Surrogate-model predictions

hexagonal Hf5Ge3 (10-10)/cubic VH2 (111) interface / surrogate r²SCAN+rVV10 / work of separation (WoS) 3.3 J m⁻²
I4/mmm Gd2BiO2(103) on Cmcm ZrSi(010) / surrogate r²SCAN+rVV10 / work of separation (WoS) 1.4 J m⁻²
hexagonal MoS2 (0001)/cubic ZnSe (110) interface / surrogate r²SCAN+rVV10 / work of separation (WoS) 0.3 J m⁻²
CaCu5-type ThIr5 (0001)/cubic PdCu3 (110) interface / surrogate r²SCAN+rVV10 / work of separation (WoS) 4.1 J m⁻²
tetragonal CoPt (001)/tetragonal ZnSiAs2 (110) interface / surrogate r²SCAN+rVV10 (remark: this method failed a lab check: work of separation) / work of separation (WoS) 3.2 J m⁻²
Heusler Co2FeSi (110)/tetragonal Hf2Si (001) interface / surrogate r²SCAN+rVV10 / work of separation (WoS) 4.5 J m⁻²
orthorhombic NiSi (001)/TiO2 (100) (P42/mnm) interface / surrogate r²SCAN+rVV10 (remark: this method failed a lab check: work of separation) / work of separation (WoS) 1.3 J m⁻²
fluorite-type NiSi2 (110)/tetragonal Ir3Si (101) interface / surrogate r²SCAN+rVV10 / work of separation (WoS) 3.9 J m⁻²
cubic AgBr (111)/cubic InP (111)A interface / surrogate r²SCAN+rVV10 / work of separation (WoS) 1.1 J m⁻²
fcc Au (110)/tetragonal Si3Ge (112) [diamond structure (110)] interface / surrogate r²SCAN+rVV10 (remark: this method failed a lab check: work of separation) / work of separation (WoS) 2.4 J m⁻²
Rh (001) on top of TaSi2 (10−11) / surrogate r²SCAN+rVV10 (remark: this method has passed no lab check, and failed one on pairs that react) / interfacial cleavage energy 5.1 J m⁻²
orthorhombic CoB (110)/rhombohedral RbHoS2 (10-14) interface / surrogate r²SCAN+rVV10 (remark: this method failed a lab check: work of separation) / work of separation (WoS) 1.4 J m⁻²
monoclinic CuAl (11-2)/monoclinic Sr2Ru3O10 (100) interface / surrogate r²SCAN+rVV10 / work of separation (WoS) 3 J m⁻²
C15 HfMo2 (100)/tetragonal KGa3 (112) interface / surrogate r²SCAN+rVV10 (remark: this method failed a lab check: work of separation) / work of separation (WoS) 2.8 J m⁻²
Sr (001) on top of W2B (101) / surrogate r²SCAN+rVV10 (remark: this method has passed no lab check, and failed one on pairs that react) / interfacial cleavage energy 2.2 J m⁻²
I-4 Zr3Te(100) on Cmcm CrB(010) / surrogate r²SCAN+rVV10 / work of separation (WoS) 4 J m⁻²